Output of a DFT surrogate for real and hypothetical materials (not first-principles results).

Within ML-r²SCAN+U, KNi4Al6O15 (space group Im-3m) is found to have a universal anisotropy index A^U of 0.134.
Within ML-r²SCAN, LaCoScSe3 (space group P21/m) is found to have an imaginary dielectric function ε2 (interband only) at 0.75 eV of 5.2.
Within ML-r²SCAN, orthorhombic Ca4Sc2ZnSn (space group No. 44) is found to have an imaginary dielectric function ε2 (interband only) at 3 eV of 6.88.
Within ML-r²SCAN shifted to the HSE06 gap, monoclinic Ca4HfBi4O14 (space group No. 6) is found to have a threshold energy for direct absorption of 10 per micrometer of 2.43 eV.